Values estimated by a neural network for real and hypothetical materials (not calculations):

At the ML-r2SCAN+rVV10 level, a-P0.56W0.44O2.72 (remark: a learned potential made the glass) shows a formation energy per atom of -2.2 eV atom⁻¹.

At the ML-r2SCAN+rVV10 level, amorphous Si72Al22Y6 oxynitride with 12% N (remark: a learned potential made the glass) shows a formation energy per atom of -2.8 eV atom⁻¹.

At the ML-r2SCAN+rVV10 level, a-Hf0.45B0.33Al0.22O1.72 (remark: a learned potential made the glass) shows a formation energy per atom of -3.3 eV atom⁻¹.

According to ML-r2SCAN+rVV10, a-Se0.49Te0.28As0.23 (remark: a learned potential made the glass) has a formation energy per atom of 0.0 eV atom⁻¹.

According to ML-r2SCAN+rVV10, a-Te0.42Si0.35As0.23 (remark: a learned potential made the glass) has a formation energy per atom of 0.1 eV atom⁻¹.

According to ML-DFT-r2SCAN, a-Y0.54Si0.46 (remark: a learned potential made the glass) has a formation energy per atom of -0.6 eV atom⁻¹.

At the ML-DFT-r2SCAN level, amorphous Fe83Ta17 (remark: a learned potential made the glass) shows a formation energy per atom of 0.1 eV atom⁻¹.

According to ML-r2SCAN+rVV10, amorphous aluminum silicon hafnium oxynitride (Al0.53Si0.36Hf0.11O0.694N0.694) (remark: a learned potential made the glass) has a formation energy per atom of -2.2 eV atom⁻¹.

According to ML-r2SCAN+rVV10, a-B0.86P0.08H0.06 (mass density 2.346 g cm⁻³) (remark: a learned potential made the glass) has a formation energy per atom of 0.2 eV atom⁻¹.

According to ML-DFT-r2SCAN, Ta0.69Mo0.25Ni0.06 amorphous alloy (remark: a learned potential made the glass) has a formation energy per atom of 0.1 eV atom⁻¹.

According to ML-DFT-r2SCAN, Fe0.51Ni0.29Y0.2 amorphous alloy (remark: a learned potential made the glass) has a formation energy per atom of 0.0 eV atom⁻¹.

At the ML-r2SCAN+rVV10 level, a-Pb0.89Nb0.06La0.05O1.11 (remark: a learned potential made the glass) shows a formation energy per atom of -1.5 eV atom⁻¹.

According to ML-DFT-r2SCAN, a-Zr0.53B0.37N0.1 (remark: a learned potential made the glass) has a formation energy per atom of -0.6 eV atom⁻¹.

At the ML-r2SCAN+rVV10 level, a-In0.45Zn0.32Zr0.23O1.46 (remark: a learned potential made the glass) shows a formation energy per atom of -2.2 eV atom⁻¹.

At the ML-r2SCAN+rVV10 level, amorphous zirconium aluminum silicon oxynitride (Zr0.44Al0.37Si0.19O1.146N0.446) (remark: a learned potential made the glass) shows a formation energy per atom of -2.8 eV atom⁻¹.

At the ML-r2SCAN+rVV10 level, amorphous Ni70Si30 oxide (remark: a learned potential made the glass) shows a formation energy per atom of -2.1 eV atom⁻¹.

According to ML-DFT-r2SCAN, amorphous Nb72P18Pd7Si3 (remark: a learned potential made the glass) has a formation energy per atom of -0.4 eV atom⁻¹.

At the ML-r2SCAN+rVV10 level, a-Al0.4Si0.23Sr0.19W0.18O1.79 (remark: a learned potential made the glass) shows a formation energy per atom of -3.0 eV atom⁻¹.

According to ML-r2SCAN+rVV10, amorphous As39Si28Te18Ag15 (remark: a learned potential made the glass) has a formation energy per atom of 0.1 eV atom⁻¹.

According to ML-r2SCAN+rVV10, a-Hf0.65Si0.26La0.09O1.96 (remark: a learned potential made the glass) has a formation energy per atom of -3.5 eV atom⁻¹.

At the ML-r2SCAN+rVV10 level, a-Ti0.34Ga0.24Te0.24As0.18 (remark: a learned potential made the glass) shows a formation energy per atom of -0.4 eV atom⁻¹.

At the ML-r2SCAN+rVV10 level, a-La0.59Al0.41Ox (remark: a learned potential made the glass) shows a formation energy per atom of -3.5 eV atom⁻¹.

At the ML-r2SCAN+rVV10 level, a-Te0.46Ge0.36Sb0.18 (remark: a learned potential made the glass) shows a formation energy per atom of 0.1 eV atom⁻¹.

At the ML-DFT-r2SCAN level, amorphous Fe49Hf28B19C4 (remark: a learned potential made the glass) shows a formation energy per atom of -0.1 eV atom⁻¹.

According to ML-r2SCAN+rVV10, amorphous Al69Y31 oxynitride with 15% N (remark: a learned potential made the glass) has a formation energy per atom of -3.1 eV atom⁻¹.

According to ML-r2SCAN+rVV10, a-Se0.38Te0.36As0.17Sb0.09 (remark: a learned potential made the glass) has a formation energy per atom of 0.0 eV atom⁻¹.

According to ML-r2SCAN+rVV10, amorphous Si73Hf22Fe5 oxynitride with 45% N (remark: a learned potential made the glass) has a formation energy per atom of -2.2 eV atom⁻¹.

According to ML-r2SCAN+rVV10, amorphous Zr74Ti26 oxide (remark: a learned potential made the glass) has a formation energy per atom of -3.6 eV atom⁻¹.

According to ML-r2SCAN+rVV10, amorphous Ge23Ga21As7Se49 (remark: a learned potential made the glass) has a formation energy per atom of -0.3 eV atom⁻¹.

At the ML-r2SCAN+rVV10 level, a-Ti0.83Al0.09Hf0.08O1.95 (remark: a learned potential made the glass) shows a formation energy per atom of -3.3 eV atom⁻¹.

At the ML-r2SCAN+rVV10 level, a-Se0.4As0.38Te0.22 (remark: a learned potential made the glass) shows a formation energy per atom of 0.0 eV atom⁻¹.

At the ML-DFT-r2SCAN level, Ca0.68La0.24Ti0.08 amorphous alloy (remark: a learned potential made the glass) shows a formation energy per atom of 0.1 eV atom⁻¹.